Predictions of a model fitted to DFT for known or invented materials.

## Al2 Ge2 O7 [C2/c, No. 15], interstitial C (C(i))
an ML model of the study of a defect (r2SCAN, against HSE06's band edges) results
remark: further charges may be stable
defect formation energy at mid-gap under the most favorable growth conditions: 3.98 eV

## P2 Zn1 [P43212, No. 96], substitutional O impurity at the P site (O(P)), in the growth that favours it most
ML-r2SCAN with HSE06 band edges results
remark: further charges may be stable
energy of defect formation with the Fermi level at the gap centre: 2.44 eV